Surrogate-model predictions for possibly hypothetical materials:

According to ML-r2SCAN+rVV10 with HSE06 band edges, I41md TaP(101) on Fm-3m Li2Se(110) (remark: this method failed a lab check) has an electron barrier of 1.32 eV. At the ML-r2SCAN+rVV10 with HSE06 band edges level, TiN(100) on a P2O5(100) substrate (remark: this method failed a lab check) shows an electron barrier of 0.65 eV. At the ML-r2SCAN+rVV10 with HSE06 band edges level, Co2MnSn(110) on a KPrTe2(10-14) substrate (remark: this method failed a lab check; 4f levels left out) shows an electron barrier of 0.43 eV. At the ML-r2SCAN+rVV10 with HSE06 band edges level, W2C(010) on a Bi4Si3O12(110) substrate (remark: this method failed a lab check) shows an electron barrier of 2.11 eV.